# Neural-network predictions for materials that may not exist (not calculations)

Task: estimate the ML-HSE06 hybrid DFT result for MoY₃Se₂ [Immm, no. 71].
Answer: estimated band gap 0.00 eV